Estimates, from a fitted model

For each compound: ML-estimated bandgap [electronvolts]; ML-estimated Young's modulus [GPa]; ML-estimated Debye temperature [kelvin]; ML-estimated thermal conductivity k [W/(m K)]; ML-estimated shear modulus [GPa]
SrSe2 1.8 59 232 1.75 23
Na2Cd3Te4 2.0 27.3 146 0.68 10
WGeS3 [No. 162] 1.6 65 246 4.45 26
Ca2AlInTe5 1.5 38.8 182 0.79 15
Na2.85Ag0.15BO3 3.6 60 428 2.03 24
Nb2Tl4O11 2.4 128 311 2.47 49
Na3DyBr6 5.0 20.8 162 0.70 8
Tl2InAlS4 2.5 37.5 180 0.59 15
Sm2CoO4 [I4/mmm] 2.7 176 388 2.99 69
GaP0.08As0.92 1.5 113 350 15.1 47
ZnSn0.25Si0.75As2 1.6 104 331 5.4 42
Rb3V2Ag3HgO9 2.4 40.5 210 0.65 15
Na2CdGeO4 3.7 63 340 4.11 24
Ba0.08Sr1.92ZnWO6 3.7 143 366 2.48 56
Ce3Se5AsBr2 1.7 56 203 0.77 21
GeAs2Se4 1.2 48.8 213 0.97 20